Surrogate-model predictions

the orthorhombic Ru5Si3(100)/orthorhombic diniobium carbide (100) interface was studied in ML-r2SCAN+rVV10, where its ideal work of separation equals 4.96 J/m².
Within ML-r2SCAN+rVV10, Pm-3m CoGa(111) on Pm-3m PaIr3(100) is found to have an ideal work of separation of 4.39 J/m².
P4132 Ta3Al2C(110) on Fm-3m ZrO2(110) was studied in ML-r2SCAN+rVV10 (remark: this method failed a lab check: work of separation), where its ideal work of separation equals 2.4 J/m².
Within ML-r2SCAN+rVV10, the hexagonal aluminum diboride (10-11)/body-centered cubic sodium(100) interface is found to have an ideal work of separation of 1.19 J/m².
Within ML-r2SCAN+rVV10, ruthenium dioxide (101) covered by vanadium(110) (remark: this method has passed no lab check, and failed one on pairs that react) is found to have an ideal work of separation of 5.8 J/m².
the orthorhombic Zr3AlN(021)/tetragonal silver gallium selenide (101) interface was studied in ML-r2SCAN+rVV10 (remark: this method failed a lab check: work of separation), where its ideal work of separation equals 2.32 J/m².
Within ML-r2SCAN+rVV10, the cubic lanthanum monosulfide (100)/orthorhombic vanadium monoboride (010) interface is found to have an ideal work of separation of 2.26 J/m².
Within ML-r2SCAN+rVV10, the hexagonal Zr3Al3C5(0001)/orthorhombic platinum silicide (101) interface is found to have an ideal work of separation of 2.92 J/m².
Within ML-r2SCAN+rVV10, the trigonal BaMg2Sb2(0001)/cubic zinc selenide (111)B interface is found to have an ideal work of separation of 1.16 J/m².
Within ML-r2SCAN+rVV10, Pa-3 PdSb2(100) on P6/mmm LaZn5(0001) is found to have an ideal work of separation of 1.77 J/m².
the cubic ceria(111)/wolframite-type zinc tungstate (110) interface was studied in ML-r2SCAN+rVV10, where its ideal work of separation equals 1.21 J/m².
SnO2-terminated barium stannate (001) covered by bismuth(0001) was studied in ML-r2SCAN+rVV10 (remark: this method failed a lab check: a work of adhesion's change between two substrates), where its ideal work of separation equals 0.7 J/m².
Within ML-r2SCAN+rVV10, the cubic rubidium selenide (110)/cubic boron arsenide (110) interface is found to have an ideal work of separation of 0.64 J/m².
W(110) on Zr-ended ZrB2(0001) (aluminium diboride structure) was studied in ML-r2SCAN+rVV10 (remark: this method has passed no lab check, and failed one on pairs that react), where its ideal work of separation equals 4.96 J/m².
I4/mcm Ta2Si(211) on Pm-3m HoTl(100) was studied in ML-r2SCAN+rVV10, where its ideal work of separation equals 3.18 J/m².
the hexagonal beryllium(0001)/α-CaF2(110) interface was studied in ML-r2SCAN+rVV10 (remark: this method failed a lab check: work of separation), where its ideal work of separation equals 0.53 J/m².
Cmcm LaRh(010) on Im-3m V(100) was studied in ML-r2SCAN+rVV10, where its ideal work of separation equals 2.48 J/m².
Within ML-r2SCAN+rVV10, I4/mmm Gd2BiO2(101) on P63/mmc Ti(10-11) is found to have an ideal work of separation of 2.81 J/m².
the bct indium(101)/tetragonal tin dioxide (101) interface was studied in ML-r2SCAN+rVV10 (remark: this method failed a lab check: work of separation), where its ideal work of separation equals 1.28 J/m².
C-terminated tungsten carbide (0001) covered by CuAu(101) was studied in ML-r2SCAN+rVV10 (remark: this method has passed no lab check, and failed one on pairs that react), where its ideal work of separation equals 3.27 J/m².
the tetragonal pentatantalum trisilicide (110)/hexagonal sodium phosphide (0001) interface was studied in ML-r2SCAN+rVV10 (remark: this method failed a lab check: work of separation), where its ideal work of separation equals 1.76 J/m².
the tetragonal diplatinum silicide (101)/orthorhombic Pt3Ge2(100) interface was studied in ML-r2SCAN+rVV10, where its ideal work of separation equals 3.17 J/m².
Within ML-r2SCAN+rVV10, the MgCu2-type ScNi2(111)/face-centered cubic platinum(111) interface is found to have an ideal work of separation of 5.37 J/m².
the AlB2-type ThNi2(0001)/tetragonal Na2HgO2(001) interface was studied in ML-r2SCAN+rVV10 (remark: this method failed a lab check: work of separation), where its ideal work of separation equals 4.57 J/m².